amorphous germanium-antimony-selenium (29 at.% Ge, 25 at.% Sb and 46 at.% Se); ML-r2SCAN+rVV10 (remark: a learned potential made the glass); Young's modulus 26.4 GPa
amorphous germanium-arsenic-tellurium-selenium (10 at.% Ge, 43 at.% As, 29 at.% Te and 18 at.% Se); ML-r2SCAN+rVV10 (remark: a learned potential made the glass); Young's modulus 19.9 GPa
amorphous tantalum-hydrogen (88 at.% Ta and 12 at.% H, density 2.404 g/cm³); ML-r2SCAN+rVV10 (remark: a learned potential made the glass); Young's modulus 166 GPa
amorphous Zn79Ti11Hf10 oxide; ML-r2SCAN+rVV10 (remark: a learned potential made the glass); Young's modulus 99 GPa
a-Si0.644C0.299N0.057:H (13 at.% H, density 1.839 g/cm³); ML-r2SCAN+rVV10 (remark: a learned potential made the glass); Young's modulus 77 GPa
amorphous Co63Y19Bi18; ML-r2SCAN meta-GGA (remark: a learned potential made the glass; the modulus is about 15% above a fully relaxed glass's); Young's modulus 72 GPa
a-Al30.3Si4.2Ge3.8O61.6; ML-r2SCAN+rVV10 (remark: a learned potential made the glass); Young's modulus 142 GPa
a-SiB0.724 (density 2.021 g/cm³); ML-r2SCAN+rVV10 (remark: a learned potential made the glass); Young's modulus 112 GPa
amorphous Zr92Si8 oxide; ML-r2SCAN+rVV10 (remark: a learned potential made the glass); Young's modulus 135 GPa
a-Sn19.7Si13.7O66.7; ML-r2SCAN+rVV10 (remark: a learned potential made the glass); Young's modulus 86 GPa
amorphous Zn78Ga14Sn8 oxide; ML-r2SCAN+rVV10 (remark: a learned potential made the glass); Young's modulus 98 GPa
amorphous molybdenum-titanium-boron (47 at.% Mo, 6 at.% Ti and 47 at.% B); ML-r2SCAN meta-GGA (remark: a learned potential made the glass; the modulus is about 15% above a fully relaxed glass's); Young's modulus 276 GPa